aluminum phosphide (110) with a Ti2Ga overlayer was studied in ML-r²SCAN with HSE06 band edges (remark: this method failed a lab check), where its Schottky barrier height for electrons equals 0.5 eV.